Amm2 BaTiO3(010) on Fm-3m LaSe(100) by ML-r²SCAN+rVV10 (remark: this method failed a lab check) → ideal work of separation (W_sep) 1.5 J m⁻²